Learned estimates of DFT results for possibly hypothetical materials (not calculations):

| Formula | Space group | Functional | Energy at which direct absorption first reaches 1 per micrometre [eV] |
|---|---|---|---|
| BaZn(BS3)F | P-6 | ML-r²SCAN shifted to the HSE06 gap | 4.43 |